ML-r²SCAN+rVV10 gives Cd$_{5}$Se$_{4}$O (Imm2, orthorhombic) a mean lattice thermal conductivity with one isotope of each element at 300 K by the Boltzmann equation in r2SCAN of 2.66 W/(m K).

ML-r²SCAN+rVV10 gives RbCdAs (Pnma, orthorhombic) (temperature: 300) a mean lattice thermal conductivity with one isotope of each element at 300 K by the Boltzmann equation in r2SCAN of 1.15 W/(m K).